{"formula": "La₃Ta₂N₆", "sg": "I4/mmm", "xc": "ML-r²SCAN", "DOS at EF [per eV per atom]": 0.15}
{"formula": "Dy₂Ni₂Ag", "sg": "P4/mbm", "xc": "ML-r²SCAN", "DOS at EF [per eV per atom]": 0.65}
{"formula": "AlSnS2", "sg": "Imm2", "xc": "ML-r²SCAN", "DOS at EF [per eV per atom]": 0.13}
{"formula": "CaYPt₂Nb₂", "sg": "R3m", "xc": "ML-r²SCAN", "DOS at EF [per eV per atom]": 0.62}
{"formula": "LiY₂Fe₇Ni₃P₈", "sg": "P-4m2", "xc": "ML-r²SCAN", "DOS at EF [per eV per atom]": 0.39}
{"formula": "Sr₂IrAuN", "sg": "P4/mmm", "xc": "ML-r2SCAN+rVV10", "DOS at EF [per eV per atom]": 0.35}
{"formula": "La₅Sn₃Cl", "sg": "P6₃/mcm", "xc": "ML-r²SCAN", "DOS at EF [per eV per atom]": 0.44}
{"formula": "Pd₃LaS₄", "sg": "Pm-3n", "xc": "ML-r²SCAN", "DOS at EF [per eV per atom]": 0.44}
{"formula": "Sr2Nb3In2", "sg": "I4/mmm", "xc": "ML-r²SCAN", "DOS at EF [per eV per atom]": 0.67}
{"formula": "YNi2Rh6", "sg": "C2/m", "xc": "ML-r²SCAN", "DOS at EF [per eV per atom]": 1.1}
{"formula": "Ba₂₀Re₄Cl₃O₃₀", "sg": "I4₁", "xc": "ML-r²SCAN", "DOS at EF [per eV per atom]": 0.13}
{"formula": "Y13Li2", "sg": "P-1", "xc": "ML-r²SCAN", "DOS at EF [per eV per atom]": 1.0}
{"formula": "Y₄Sc₈Ga₂NiRu₁₅", "sg": "P4/mmm", "xc": "ML-r²SCAN", "DOS at EF [per eV per atom]": 0.7}
{"formula": "Mg₃Rh₂In₇", "sg": "C2/c", "xc": "ML-r²SCAN", "DOS at EF [per eV per atom]": 0.36}
{"formula": "Sc₅Si₃N₈", "sg": "R-3m", "xc": "ML-r²SCAN", "DOS at EF [per eV per atom]": 0.14}
{"formula": "Ag2SbTeSe4", "sg": "C2/c", "xc": "ML-r²SCAN", "DOS at EF [per eV per atom]": 0.41}
{"formula": "La3Pd2Sn4", "sg": "C2/m", "xc": "ML-r²SCAN", "DOS at EF [per eV per atom]": 0.50}
{"formula": "Sr₃TaAs₄", "sg": "Pnma", "xc": "ML-r2SCAN+rVV10", "DOS at EF [per eV per atom]": 0.11}
{"formula": "KPd₃Hg₂", "sg": "P6/mmm", "xc": "ML-r²SCAN", "DOS at EF [per eV per atom]": 0.28}
{"formula": "La₄AsP₃", "sg": "Cmmm", "xc": "ML-r²SCAN", "DOS at EF [per eV per atom]": 0.022}
{"formula": "TaAs₂Te₄Se₂", "sg": "P3m1", "xc": "ML-r2SCAN+rVV10", "DOS at EF [per eV per atom]": 0.37}
{"formula": "BaGaGe", "sg": "Pm", "xc": "ML-r²SCAN", "DOS at EF [per eV per atom]": 0.39}
{"formula": "Ta₂₄Al₂Zn₃", "sg": "Im-3", "xc": "ML-r²SCAN", "DOS at EF [per eV per atom]": 1.1}
{"formula": "CaRuPd2Ga4", "sg": "R-3", "xc": "ML-r²SCAN", "DOS at EF [per eV per atom]": 0.35}